Estimated by a model fitted to DFT

Q: What does estimated r2SCAN+rVV10 give for a Hf(0001) (P63/mmc)/SnF3(111) (Fm-3m) stack (remark: this method failed a lab check: work of separation)?
A: The W_sep is 2.4 J/m².

Task: estimate the estimated r2SCAN+rVV10 result for Pnma Ca2Si(100) on P-3m1 BaMg2Sb2(10-11).
Answer: W_sep 1 J/m²

Task: estimate the estimated r2SCAN+rVV10 result for a Ti3O(10-10) (P-31c)/BeO(0001)A (P63mc) stack (remark: this method failed a lab check: work of separation).
Answer: W_sep 1.9 J/m²

Task: estimate the estimated r2SCAN+rVV10 result for a Mn2Au(103) (I4/mmm)/FePd(101) (P4/mmm) stack.
Answer: W_sep 3 J/m²

Task: estimate the estimated r2SCAN+rVV10 result for a LuIr2(111) (Fd-3m)/La(111) (Fm-3m) stack.
Answer: W_sep 3.8 J/m²

Q: What does estimated r2SCAN+rVV10 give for P42/nmc Nb4O5(201) on P-6m2 GaSe(0001) (remark: this method failed a lab check: work of separation)?
A: The W_sep is 0.5 J/m².

Q: What does estimated r2SCAN+rVV10 give for a SnSe2(0001) (P-3m1)/B(10-11) (R-3m) stack?
A: The W_sep is 1.8 J/m².

Q: What does estimated r2SCAN+rVV10 give for P63/mmc PdTe(10-10) on I4/m Ti5Se4(100)?
A: The W_sep is 1.1 J/m².

Q: What does estimated r2SCAN+rVV10 give for a LiPb(11-20) (R-3m)/TiSi2(010) (Fddd) stack?
A: The W_sep is 1.3 J/m².

Task: estimate the estimated r2SCAN+rVV10 result for a NbPd3(001) (I4/mmm)/MgIn2S4(100) (Fd-3m) stack (remark: this method failed a lab check: work of separation).
Answer: W_sep 2.3 J/m²

Q: What does estimated r2SCAN+rVV10 give for a Be(0001) (P63/mmc)/SiO2(101) (P41212) stack (remark: this method failed a lab check: work of separation)?
A: The W_sep is 2.2 J/m².

Q: What does estimated r2SCAN+rVV10 give for a Bi3Se4(0001) (R-3m)/Ti2O3(0001) (R-3c) stack?
A: The W_sep is 1.5 J/m².